Machine-learning estimates, not calculations

formula	symmetry	case	method	remark	result
ferroelectric orthorhombic HfO2	-	Nb–O complex (Nb_{Hf}–O_{i})	ML-predicted DFT-HSE06	-	E_bind (positive means attraction) for Nb_{Hf}^{+} + O_{i}^{0} ⇌ (Nb_{Hf}-O_{i})^{+} 0.05 eV
Sc2O3	Ia-3	S migration by the vacancy mechanism, bixbyite, on O's site, paired with a vacancy of O, charge +2	ML-estimated DFT-r2SCAN	-	migration barrier 1.94 eV
bixbyite In2O3	-	K–Ni complex (K_{i}–Ni_{i})	estimated DFT-HSE06	shallow levels aren't counted	E(2+/+) - E_VBM 2.06 eV
β-Si3N4	-	P–Te complex (P_{Si}–Te_{N})	surrogate DFT-HSE06	shallow levels aren't counted	E(2+/0) - E_VBM 2.64 eV
β-Ga2O3	-	Ga–Li complex (Ga_{i}–Li_{i})	ML-predicted DFT-HSE06	shallow levels aren't counted	E(4+/2+) - E_VBM 3.21 eV
Si	-	S–Ni complex (S_{Si}–Ni_{i})	estimated DFT-HSE06	-	E_bind (positive means attraction) for S_{Si}^{2+} + Ni_{i}^{0} ⇌ (S_{Si}-Ni_{i})^{2+} 0.05 eV
cubic diamond (C)	-	P–N complex (P_{C}–N_{i})	surrogate DFT-HSE06	shallow levels aren't counted	E(2+/+) - E_VBM 0.3 eV
ZnO	-	Mo–P complex (Mo_{Zn}–P_{O})	ML-estimated DFT-HSE06	shallow levels aren't counted	E(2+/+) - E_VBM 1.34 eV
2H-WS2	P6_3/mmc	Al–vacancy complex (Al_{W}–V_{S})	ML-predicted DFT-HSE06	-	E_bind (positive means attraction) for Al_{W}^{3-} + V_{S}^{0} ⇌ (Al_{W}-V_{S})^{3-} 0.31 eV
θ-Al2O3	C2/m	Ag–vacancy pair moving on the Al sublattice, q=-5	ML-estimated DFT-r2SCAN	-	migration barrier 2.28 eV
quartz (SiO2)	P3_221	As–Na complex (As_{O}–Na_{i})	ML-estimated DFT-HSE06	shallow levels aren't counted	E(+/0) - E_VBM 2.84 eV
hexagonal GeO2	-	Ti–Ti complex (Ti_{Ge}–Ti_{Ge})	ML-DFT-HSE06	-	E_bind (positive means attraction) for Fermi level at the host's own trapped hole's level 0.18 eV
InP	-	Zn–Fe complex (Zn_{In}–Fe_{i})	ML-DFT-HSE06	-	E_bind (positive means attraction) for Zn_{In}^{-} + Fe_{i}^{2+} ⇌ (Zn_{In}-Fe_{i})^{+} 0.96 eV
HfZrO4	Pc	Na on Zr's site next to Si on Zr's site, an ordered alloy	surrogate DFT-HSE06	-	E_bind (positive means attraction) for Na_{Zr}^{3-} + Si_{Zr}^{0} ⇌ (Na_{Zr}-Si_{Zr})^{3-} 0.78 eV
3C-SiC	F-43m	Ta–vacancy pair moving on the C sublattice, q=0	ML-predicted DFT-r2SCAN	-	migration barrier 5.32 eV
CaF2	Fm-3m	B on Ca's site next to Ti on Ca's site	ML-estimated DFT-HSE06	-	E_bind (positive means attraction) for B_{Ca}^{+} + Ti_{Ca}^{+} ⇌ (B_{Ca}-Ti_{Ca})^{2+} 0.35 eV
rhombohedral perovskite LaAlO3	-	Cl–O complex (Cl_{i}–O_{i})	ML-estimated DFT-HSE06	-	E_bind (positive means attraction) for Cl_{i}^{-} + O_{i}^{0} ⇌ (Cl_{i}-O_{i})^{-} 0.56 eV
AlAs	-	Ni_{i} diffusion, q=+1	ML-estimated DFT-r2SCAN	-	migration barrier 0.31 eV
GaN	-	Ca–Lu complex (Ca_{Ga}–Lu_{Ga})	ML-estimated DFT-HSE06	-	E_bind (positive means attraction) for Ca_{Ga}^{-} + Lu_{Ga}^{0} ⇌ (Ca_{Ga}-Lu_{Ga})^{-} -0.05 eV
monoclinic ZrO2	P2_1/c	Ba–F complex (Ba_{Zr}–F_{O})	ML-DFT-HSE06	-	E_bind (positive means attraction) for Ba_{Zr}^{0} + F_{O}^{+} ⇌ (Ba_{Zr}-F_{O})^{+} 0.61 eV
MgO	-	B–Te complex (B_{Mg}–Te_{O})	ML-DFT-HSE06	shallow levels aren't counted	E_CBM - E(+/0) 0.74 eV
zinc-blende SiGe	-	Co–F complex (Co_{Ge}–F_{i}), compositionally ordered alloy	surrogate DFT-HSE06	-	E_bind (positive means attraction) for neutral defects 1.03 eV
BN	F-43m	C–Li complex (C_{N}–Li_{B})	ML-predicted DFT-HSE06	-	E_bind (positive means attraction) for C_{N}^{-} + Li_{B}^{2-} ⇌ (C_{N}-Li_{B})^{3-} -2.62 eV
InGaZnO4	P2/m	Al–Sb complex (Al_{Zn}–Sb_{In}), compositionally ordered alloy	surrogate DFT-HSE06	-	E_bind (positive means attraction) for Al_{Zn}^{+} + Sb_{In}^{2+} ⇌ (Al_{Zn}-Sb_{In})^{3+} -0.6 eV
diamond-cubic Ge	Fd-3m	As on Ge's site next to interstitial N	surrogate DFT-HSE06	shallow levels aren't counted	E(+/0) - E_VBM 0.07 eV